Q: What does ML-r2SCAN+rVV10 with HSE06 band edges give for Fm-3m NbN(100) on P213 RuSi(100) (remark: this method failed a lab check)?
A: The Schottky barrier Φn is 0.4 eV.

Task: estimate the ML-r2SCAN+rVV10 with HSE06 band edges result for a Co2FeSi(100) (Fm-3m) contact on barium bismuthate (001) (C2/m) (remark: this method failed a lab check).
Answer: Schottky barrier Φn 0.0 eV

Q: What does ML-r2SCAN+rVV10 with HSE06 band edges give for an indium(110) (I4/mmm) contact on lanthanum oxytelluride (101) (I4/mmm) (remark: this method failed a lab check)?
A: The Schottky barrier Φn is 1.6 eV.

Task: estimate the ML-r2SCAN+rVV10 with HSE06 band edges result for a Nb3Pt(110) (Pm-3n) contact on NaMgAs(001) (P4/nmm) (remark: this method failed a lab check).
Answer: Schottky barrier Φn 0.1 eV

Q: What does ML-r2SCAN+rVV10 with HSE06 band edges give for a Cr3C(011) (Pnma) contact on RbTbS2(10-11) (R-3m) (remark: this method failed a lab check; 4f levels left out)?
A: The Schottky barrier Φn is 0.4 eV.

Q: What does ML-r2SCAN+rVV10 with HSE06 band edges give for a titanium monoselenide (10-10) (P6_3/mmc) contact on sodium phosphide (0001) (P6_3/mmc) (remark: this method failed a lab check)?
A: The Schottky barrier Φn is 0.6 eV.

Q: What does ML-r2SCAN+rVV10 with HSE06 band edges give for a ScPd3(111) (Pm-3m) contact on germanium dioxide (10-11) (P3_121) (remark: this method failed a lab check)?
A: The Schottky barrier Φn is 0.8 eV.

Task: estimate the ML-r2SCAN+rVV10 with HSE06 band edges result for a MgPd(100) (Pm-3m) contact on strontium tungstate (101) (I4_1/a) (remark: this method failed a lab check).
Answer: Schottky barrier Φn 1.1 eV

Task: estimate the ML-r2SCAN+rVV10 with HSE06 band edges result for a vanadium(100) (Im-3m) contact on palladium oxide (001) (P4_2/m) (remark: this method failed a lab check).
Answer: Schottky barrier Φn 0.2 eV

Task: estimate the ML-r2SCAN+rVV10 with HSE06 band edges result for a ZrMo2(111) (Fd-3m) contact on zirconia(110) (Fm-3m), fit 2 (remark: this method failed a lab check).
Answer: Schottky barrier Φn 0.9 eV

Q: What does ML-r2SCAN+rVV10 with HSE06 band edges give for a PtCoO2(0001) (R-3m) contact on bismuth oxyselenide (103) (I4/mmm) (remark: this method failed a lab check)?
A: The Schottky barrier Φn is -0.2 eV.

Task: estimate the ML-r2SCAN+rVV10 with HSE06 band edges result for a Ta2Te3(20-1) (C2/m) contact on barium titanate (100) (P4mm), fit 2 (remark: this method failed a lab check).
Answer: Schottky barrier Φn 1.3 eV

Q: What does ML-r2SCAN+rVV10 with HSE06 band edges give for a lanthanum hexaboride (111) (Pm-3m) contact on aluminum nitride (10-10) (P6_3mc) (remark: this method failed a lab check)?
A: The Schottky barrier Φn is 2.6 eV.

Q: What does ML-r2SCAN+rVV10 with HSE06 band edges give for an YGe3(010) (Cmcm) contact on calcium metaborate (001) (Pbcn), fit 2 (remark: this method failed a lab check)?
A: The Schottky barrier Φn is 1.4 eV.

Task: estimate the ML-r2SCAN+rVV10 with HSE06 band edges result for an aluminum(110) (Fm-3m) contact on copper gallium telluride (110) (I-42d) (remark: this method failed a lab check).
Answer: Schottky barrier Φn 0.8 eV

Q: What does ML-r2SCAN+rVV10 with HSE06 band edges give for a gold(100) (Fm-3m) contact on silver copper sulfide (001) (Cmcm) (remark: this method failed a lab check)?
A: The Schottky barrier Φn is 0.9 eV.